# Values estimated by a neural network for real and hypothetical materials

* a-SiO₂/a-HfO₂ interface with PbO_x interlayer: ML-DFT (r2SCAN) (remark: a learned potential made the glass; this method failed a lab check; the HfO2 is largely crystalline) ΔVt -0.914 V
* CaAl2O4 [P21/c], Al on Ca's site: ML-DD-RSH-CAM (remark: further charges may be stable) (+1/0) defect level above the top of the valence band 6.84 eV
* Fr2Pd3Se4 [Fmmm], (001) surface: ML-DFT (r2SCAN) E_vac − E_VBM 3.63 eV
* cubic CdSe(110)/monoclinic BiScO₃(010) stack: ML-r2SCAN+rVV10 with HSE06 band edges valence-band offset (CdSe minus BiScO₃) 1.24 eV
* orthorhombic Nd₃BiO₇ (101) surface [Cmcm, #63]: ML-DFT (r2SCAN) (remark: 4f levels left out) E_vac − E_VBM 5.83 eV
* tetragonal Zr₃P [I4̄, #82]: ML-DFT (LDA) estimated energy gap 0.00 eV
* tetragonal Ti₇VCr₄N₁₂ (312) surface [I4mm, #107]: ML-DFT (r2SCAN) γ_surf 1.83 J m⁻²
* triclinic Tc₂Te₄O₁₁ [P1̄, #2]: ML-DFT (r2SCAN) static εr 16.9
* orthorhombic Y₂Ni₂Ga [Immm, #71]: ML-DFT (r2SCAN) plasma energy 3.86 eV
* URhMg [P-62m], (11-21) surface: ML-RPBE RPBE adsorption energy of O -2.54 eV
* amorphous SiO₂/HfO₂ stack with an oxide layer whose cations are 75% lutetium and 25% aluminum: ML-DFT (r2SCAN) (remark: a learned potential made the glass; this method failed a lab check; the HfO2 is largely crystalline) ΔVt -0.175 V
* Ge2O3 [C2/c], (001) surface: ML-DFT (r2SCAN) γ_surf 0.36 J m⁻²
* hexagonal CaNi₃AgB [P6/mmm, #191]: ML-DFT (r2SCAN) plasma energy 3.63 eV
* ScAlF6 [Fm-3m], Sc on F's site: ML-hybrid DFT (HSE06) (remark: further charges may be stable) acceptor ionization energy (0/-1) 8.10 eV
* In3B4 [C2/m]: ML-DFT (r2SCAN) incompressibility 72 GPa
* AgHg2AlTe4 [I-42m], La on Hg's site: ML-DD-RSH-CAM (remark: further charges may be stable) (+1/0) defect level above the top of the valence band 1.16 eV